1. K3Tb3ZrGe2S12 (P-1): ML-r2SCAN+rVV10 elastic shear modulus 18.7 GPa
2. Cs2LiTmCl6 (Fm-3m): ML-DFT (r2SCAN) r2SCAN-calculated ε_inf 2.86